Estimates, from a fitted model

Table. ML-estimated linear thermal expansivity [10⁻⁶/K].
Ca$_{4}$Na$_{6}$O$_{9}$Si: 16
Zn3SbN: 15
Al$_{2}$Cu$_{3}$F$_{15}$K$_{3}$: 16
Li$_{6}$MoN$_{4}$: 19
CuFeMnSn: 16
CsO$_{8}$W$_{2}$Y: 10
O$_{9}$Sr$_{4}$Ta$_{2}$: 11
TiCoBi: 10
C$_{4}$CuGaTi$_{6}$: 10
Al$_{2.01}$SiO$_{3.31}$F$_{2.69}$H$_{0.43}$: 8
Cr$_{0.3}$W$_{0.7}$: 5.1
Ca$_{3}$Cr$_{2}$S$_{12}$Si$_{3}$: 11
Na$_{0.94}$V$_{0.5}$Ni$_{0.5}$O$_{2}$: 13
Eu$_{0.31}$Sr$_{0.69}$MnS$_{3}$: 14
Cl$_{4}$O$_{9}$Rb$_{2}$Si$_{2}$: 35
Ho$_{6}$O$_{23}$SeSi$_{6}$Tb$_{2}$: 5.5